Output of a DFT surrogate for known or invented materials (not calculations):

Formula	Space group	Theory	Imaginary part of the interband dielectric function at 0.5 eV
BiBa3S4	I4/mmm	ML-r2SCAN+rVV10	0.8
Si3RuN	Cmcm	ML-r2SCAN	25